hexagonal SrVO$_{3}$F [P$\bar{6}$2m]
functional: ML-r2SCAN
electron effective mass: 4.0 mₑ

tetragonal Cs$_{4}$Zr$_{6}$NpCrSBr$_{18}$ [P$\bar{4}$2$_{1}$m]
functional: ML-r2SCAN+rVV10
electron effective mass: 10.8 mₑ

BaCuPaS4 [P21/m]
functional: ML-r2SCAN
electron effective mass: 5.1 mₑ

monoclinic Ta$_{5}$InPb$_{2}$O$_{15}$ [C2/c]
functional: ML-r2SCAN
electron effective mass: 1.27 mₑ